{"formula": "Pt2AsTe", "sg": "No. 160", "xc": "ML-r2SCAN+rVV10", "formation energy [eV per atom]": -0.26}